Output of a DFT surrogate (not calculations):

ML-HSE run on ZnSiSb2 (space group I-42d, no. 122) finished: ε_inf = 13.1
ML-r²SCAN with HSE06 band edges run on Se2O4(As2O7) (space group Pnma, no. 62), substitutional W on the Se site, in the growth that favours it most (remark: further charges may be stable) finished: ΔHf (EF = E_VBM + Eg/2) = 0.99 eV
ML-r²SCAN run on Sr3Si2 (space group P4/mbm, no. 127), (201) surface finished: surface energy per unit area = 0.61 J/m²
ML-r²SCAN+rVV10 run on Mg4SiTe6 (space group Cc, no. 9) finished: shear modulus G = 12.4 GPa
ML-r²SCAN+rVV10 with HSE06 band edges run on Fd-3m Si(100) on Pnma MoO3(100) finished: valence band step from MoO3 to Si = 2.49 eV
ML-r²SCAN+rVV10 with HSE06 band edges run on 1L-SnS2 on an Au (111) electrode (remark: this method failed a lab check) finished: Schottky barrier Φn = 0.17 eV
ML-r²SCAN run on Bi3GaNb4O16 (space group P1, no. 1) finished: hole effective mass mh* = 2.42 mₑ
ML-r²SCAN run on amorphous B66Si34 (density 2.236 g/cm³) (remark: a learned potential made the glass) finished: dielectric constant κ (static) = 19.4
an ML model of a dielectric-dependent hybrid + spin-orbit coupling run on interface of β-(In0.125Ga0.875)2O3 with β-(Al0.75Ga0.25)2O3 on a (−201) β-Al0.25Ga1.75O3 substrate (remark: this method failed a lab check) finished: valence band step from β-Al1.5Ga0.5O3 to β-In0.25Ga1.75O3 = 0.52 eV
ML-r²SCAN run on Fe2Co4Ge3 (space group Fm-3m, no. 225), (331) surface finished: E_vac − EF = 4.55 eV
ML-r²SCAN with HSE06 band edges run on BaGeF6 (space group R-3m, no. 166), F monovacancy (remark: further charges may be stable) finished: (+1/0) CTL above the VBM = 5.41 eV
an ML model of a dielectric-dependent hybrid + spin-orbit coupling run on interface of LaIn0.25Lu0.75O3 with La0.5Y0.5ScO3 on a (001) BaZr0.75Sn0.25O3 substrate (remark: this method failed a lab check) finished: conduction band step from LaIn0.25Lu0.75O3 to La0.5Y0.5ScO3 = -0.29 eV
ML-r²SCAN run on Mn3SiC (space group Cmm2) finished: free-carrier plasma frequency = 2.27 eV
ML-r²SCAN+rVV10 run on ordered Mg0.25Hg0.25Cd0.5Se (space group I-42m, no. 121), (110) surface finished: ionization potential = 6.11 eV
ML-PBE0 run on BeAl2HfN4 (space group Pc, no. 7) finished: low-frequency dielectric constant = 10.6
ML-r²SCAN run on amorphous SiO2/HfO2 with an oxide layer of 75% Mo and 25% B (remark: a learned potential made the glass; this method failed a lab check; the HfO2 is largely crystalline) finished: ΔVth = -0.229 V